Approximate values from a learned model:

Task: estimate the ML-r2SCAN+rVV10 result for YSiO3 (space group C2/m, no. 12) (calculated at 300 K).
Answer: median lifetime of the phonons responsible for heat conduction 15 ps